Learned estimates of DFT results for materials that may not exist.

Compound & Symmetry & Functional & ρλ product along the best axis [×10⁻¹⁶ Ω m²] \\
\hline
Ru$_9$Cu$_{12}$MgBa$_2$ & Cmme, No. 67 & ML-r²SCAN & 11.6 \\
Lu$_4$AuSe$_2$S & P2/m, No. 10 & ML-r²SCAN & 18.9 \\
PdScP & Pnma, No. 62 & ML-r²SCAN & 274 \\
ordered RhSn$_{0.75}$Ge$_{0.25}$ & Pm, No. 6 & ML-r²SCAN & 9.0 \\
Rh$_2$TaHfLa & I$\bar{4}$m2, No. 119 & ML-r²SCAN & 13.1 \\
Mg$_6$Ir$_2$Sb & C2/m, No. 12 & ML-r²SCAN & 15.2 \\
Yb2PdPt9 & P4/mmm & ML-r²SCAN & 10.0 \\
Ag4Au3Ga & Immm & ML-r²SCAN & 10.2 \\
Zn$_{11}$Dy$_3$ & Immm, No. 71 & ML-r²SCAN & 13.5 \\
CuCdMn$_2$Ta$_6$Er$_2$ & R3m, No. 160 & ML-r²SCAN & 18.0 \\
AgGaZn$_2$Hf & P$\bar{1}$, No. 2 & ML-r²SCAN & 13.5 \\
TiMn2C2 & P-3m1 & ML-r²SCAN & 12.5 \\
MgThB$_4$ & Immm, No. 71 & ML-r²SCAN & 13.3 \\
Zn$_4$La$_7$SrBa$_8$ & I$\bar{4}$, No. 82 & ML-r²SCAN & 48.8 \\
Ag$_8$Cu$_3$MnMg$_{12}$ & Pmm2, No. 25 & ML-r²SCAN & 11.9 \\
Y7Zn2CrAg8 & Immm & ML-r²SCAN & 15.1 \\
La9Al14Ni15Bi18Pd4 & Cmmm & ML-r²SCAN & 21.3 \\
Pd$_8$Zr$_3$Mg & R3m, No. 160 & ML-r²SCAN & 18.7 \\
Rh$_3$ScY$_2$ & Cmmm, No. 65 & ML-r²SCAN & 13.9 \\
LiFe$_6$Cu$_6$Ge$_5$Pt & P$\bar{6}$m2, No. 187 & ML-r²SCAN & 19.3 \\
Pt$_2$Ga$_6$AlSr$_8$ & Cm, No. 8 & ML-r²SCAN & 22.7 \\
Co$_7$Ir$_5$ & I4mm, No. 107 & ML-r²SCAN & 7.4 \\
Cu$_{12}$Ga$_2$Zn$_4$ScLa$_2$ & I4/mmm, No. 139 & ML-r²SCAN & 12.7 \\
ZnInW$_4$N$_2$ & P$\bar{6}$m2, No. 187 & ML-r²SCAN & 9.7 \\